Neural-network predictions for possibly hypothetical materials (not calculations):

[ML-r2SCAN+rVV10] (111) Ba2CuBi surface (space group Fm-3m, cubic): ionization potential = 2.50 eV
[ML-r2SCAN] EuSr2As2 (space group P-3m1, trigonal), europium–strontium anti-site defect pair, charge: 0: energy to exchange two nearby atoms = 0.57 eV